Ca$_8$YSc$_3$Cu$_{28}$ (#119) | ML-r²SCAN | imaginary part of the interband dielectric function at 5 eV 4.77
Pd$_3$Sn$_2$P (#63) | ML-r²SCAN | imaginary part of the interband dielectric function at 5 eV 7.14
V$_3$O (#11) | ML-r²SCAN | imaginary part of the interband dielectric function at 5 eV 8.02
SrAu$_6$Ag$_6$ (#164) | ML-r²SCAN | imaginary part of the interband dielectric function at 5 eV 4.43
V$_4$FeCu (#123) | ML-r²SCAN | imaginary part of the interband dielectric function at 5 eV 8.8
Y3Ti2Al11ReAg3 (Immm) | ML-r²SCAN | imaginary part of the interband dielectric function at 5 eV 9.3
Y$_2$Ni$_3$PdSn$_2$ (#156) | ML-r²SCAN | imaginary part of the interband dielectric function at 5 eV 8.34
LaOs$_2$RhB$_2$ (#65) | ML-r²SCAN | imaginary part of the interband dielectric function at 5 eV 10.4
Ca$_3$Mn$_4$Ga$_7$ (#12) | ML-r²SCAN | imaginary part of the interband dielectric function at 5 eV 6.79
Y8NSe4As3 (R-3m) | ML-r2SCAN+rVV10 | imaginary part of the interband dielectric function at 5 eV 8.7
NiPtGa (#129) | ML-r²SCAN | imaginary part of the interband dielectric function at 5 eV 7.99
Y4AgLiN2 (P-6m2) | ML-r²SCAN | imaginary part of the interband dielectric function at 5 eV 4.94
Ca8Rh2Ga (Cm) | ML-r²SCAN | imaginary part of the interband dielectric function at 5 eV 3.03
Sr6Ru2ON (Fm-3m) | ML-r2SCAN+rVV10 | imaginary part of the interband dielectric function at 5 eV 2.93
U$_2$Pb (#62) | ML-r²SCAN | imaginary part of the interband dielectric function at 5 eV 10.0
PrMn (Pm-3m) | ML-r²SCAN | imaginary part of the interband dielectric function at 5 eV 5.94